ML-r2SCAN+rVV10 and HSE06 gives HfGeF8 in No. 57 a clamped-ion dielectric permittivity ε(∞) of 2.2.
an ML model of the study of a defect (r2SCAN+rVV10, against HSE06's band edges) predicts that interstitial Ag in Ca4Bi2O in I4/mmm (remark: further charges may be stable) has a ΔHf of the defect at EF = E_VBM + Eg/2 in its most favorable growth limit of 1.2 eV.
ML-DFT (r2SCAN) predicts that the (111) surface of Ca4Ag5Sc in P4/mmm has a γ_surf of 0.8 J/m^2.
ML-r2SCAN+rVV10 with HSE06 band edges predicts that Zn_Cd in ordered Cd0.8Zn0.2Te in No. 160 (at the chemical potential limit most favorable to the defect) (remark: further charges may be stable) has an energy of defect formation with the Fermi level at the gap centre of 0.0 eV.
ML-r2SCAN and PBEsol+U predicts that YCr3Se3SN4 in P213 has an ε(0) of 21.
ML-DFT (r2SCAN) predicts that RhSn10Ge4AsO32 in Fmmm has a bulk modulus of 218 GPa.
an ML model of the study of adsorption in HSE06+D4 (starting from r2SCAN+rVV10's structures) predicts that YAs2P3(010) in No. 11 has an E_ads(O) from HSE06+D4 of -0.4 eV.
ML-DFT (r2SCAN) predicts that La3Pd2Sn3 in C2/m has a predicted E_gap of 0.0 eV.